# Approximate values from a learned model for materials that may not exist

crystal; symmetry; theory; remark; maximum zone-center phonon frequency (no LO-TO splitting) [cm^-1]
gadolinium ruthenium oxide (Gd₂Ru₂O₇); Fd-3m; ML-r²SCAN+U; without LO-TO splitting; 694
scandium oxide (ScO₂); C2/m; ML-r²SCAN; without LO-TO splitting; 926